At the ML-HSE level, CaAgF3 (P6_3mc) shows an electronic permittivity of 2.29.
At the ML-r²SCAN level, Y3Al5O12 (Ia-3d) shows an electronic permittivity by r2SCAN of 3.42.
At the ML-HSE level, Ga4Ge3SiSe4 (R-3m) shows an electronic permittivity of 8.8.
According to ML-HSE06, on the structure from r2SCAN, Ti3W(PO4)6 (R3) has an electronic permittivity of 3.21.
At the ML-r²SCAN level, Rb2SnI4 (Cmce) shows an electronic permittivity by r2SCAN of 4.67.
According to ML-r2SCAN and r2SCAN+rVV10, Zn4TeSe3 (P-43m) has an electronic permittivity of 6.79.
At the ML-r2SCANh level, Mg2Cd4Se3S3 (Cc) shows an electronic permittivity of 4.97.
At the ML-r²SCAN level, SrWO4 (P21/c) shows an electronic permittivity of 3.68.